Estimates for ideal, clean interfaces

At the ML-estimated r2SCAN+rVV10 level, P6/mmm AlB2(10-11) on Im-3m Na(100) shows a work of separation of 1.19 J/m².
At the ML-estimated r2SCAN+rVV10 level, Pm-3m VIr3(110) on R-3m RbLaS2(0001) (remark: this method failed a lab check: work of separation) shows a work of separation of 0.42 J/m².
According to ML-estimated r2SCAN+rVV10, TiSi₂(010) (Fddd) on top of Ta₂GaC(0001) has a work of separation of 4.16 J/m².
According to ML-estimated r2SCAN+rVV10, C2/c Ta2O5(110) on F-43m GaN(110) has a work of separation of 1.42 J/m².
At the ML-estimated r2SCAN+rVV10 level, LiZnN(110) on top of LaInO₃(100) shows a work of separation of 1.4 J/m².
According to ML-estimated r2SCAN+rVV10, the Rh(111)–FeB-structured HfSi(111) interface (remark: this method has passed no lab check, and failed one on pairs that react) has a work of separation of 4.71 J/m².
At the ML-estimated r2SCAN+rVV10 level, Pbcn Rh2S3(001) on Fddd Sc2Te3(001) shows a work of separation of 1.04 J/m².
According to ML-estimated r2SCAN+rVV10, P-3m1 ZrSe2(0001) on P63/mmc BaAgP(0001) has a work of separation of 0.73 J/m².
According to ML-estimated r2SCAN+rVV10, FeCo(110) on top of tetragonal MoO₂(100) has a work of separation of 2.08 J/m².
At the ML-estimated r2SCAN+rVV10 level, R-3m NaInS2(10-14) on Fd-3m Ge(110) shows a work of separation of 0.63 J/m².
At the ML-estimated r2SCAN+rVV10 level, Sn(110) on top of TaN(112̄0) (P6̄2m) shows a work of separation of 1.2 J/m².
At the ML-estimated r2SCAN+rVV10 level, WC(101̄0) on top of PaAs₂(001) shows a work of separation of 2.46 J/m².